NdPS (Pnma), Cl on S's site, in the growth that favours it most by ML-r2SCAN with HSE06 band edges (remark: further charges may be stable) => formation energy with the Fermi level at midgap -0.30 eV
Al2InBS4 (P2_1/m, no. 11), arsenic at the sulfur position by an ML model of the study of a defect (r2SCAN+rVV10, against HSE06's band edges, with one trapped carrier's self-interaction removed) (remark: further charges may be stable) => defect formation energy for a midgap Fermi level, minimized over the allowed atomic chemical potentials 0.90 eV
Al3O3N (R-3m, no. 166), phosphorus at the nitrogen position, growth conditions giving the lowest defect formation energy by ML-r2SCAN with HSE06 band edges (remark: further charges may be stable) => formation energy with the Fermi level at midgap 3.56 eV
In3AlS6 (R3, no. 146), antisite indium on the sulfur sublattice by an ML model of the study of a defect (r2SCAN+rVV10, against HSE06's band edges) (remark: further charges may be stable) => defect formation energy for a midgap Fermi level, minimized over the allowed atomic chemical potentials 0.44 eV